Estimates, from a fitted model

# ML-estimated band gap energy [eV]; ML-estimated volume per atom V₀ [Å³]; ML-estimated thermal conductivity [W/m·K]
Pr1.8Dy0.2MgTiO6, 3.67, 12.1, 2.5
Pnma KSc(SO3)2, 5.66, 15.0, 2.2
ZnTeS4, 2.02, 24, 1.3
CaSb0.03Nb0.97NO2, 2.19, 12.6, 2.9
Fm-3m Pb0.96Mg0.04Te0.55Se0.35S0.1, 0.36, 31, 0.9
Lu0.8Yb0.2VO4, 3.70, 12.9, 5.7
CoC2(ON)2, 3.86, 13.0, 4.3
R3c Ag3BS3, 2.27, 19.1, 0.45
BaAg1.96Cu0.04GeSe2S2, 1.79, 25, 0.46
Fm-3m Rb2ZrBr6, 3.41, 34, 0.58
Ta0.95B0.05IrGe, 1.51, 17.1, 6.9
CsBa0.13Pb0.87CO3F, 4.23, 18.3, 0.74
Li5Bi(PSe3)4, 1.55, 23, 1.0
Ga4GeTe7, 1.09, 31, 1.2
RbAs3PbO6, 3.17, 17.8, 1.0
Cu0.2Cd0.8HgSeCl, 1.94, 26, 0.47
Ag0.97Cu0.03Cd2AlSe4, 1.84, 26, 1.0
Ba2Sc0.6Ho0.4GaTe5, 0.98, 34, 0.61
Er2Re2O7, 0.83, 12.0, 3.3
EuWN3, 1.23, 12.6, 9
Cmcm RbCaI3, 5.01, 42, 0.63
Ag9SbTe6, 0.56, 25, 0.21
Cs2W2.3Mo0.7Te2O14, 3.36, 16.1, 1.1
PrAl0.4Fe0.6O3, 2.24, 11.6, 4.2
K2Hg2.97Cd0.03Ge2Se8, 2.07, 29, 0.43
Rb6CuSi2O8, 2.73, 18.9, 1.3
Cs2LaCl5, 6.98, 35, 0.69
MnHI, 3.64, 22, 2.5
In0.94Ga0.06As, 0.46, 28, 11
Ga3LuSe6, 2.23, 25, 0.9
ordered K0.5Na0.5InTe2, 1.70, 33, 0.75
Cu0.76Na0.24In5S8, 1.62, 23, 2.0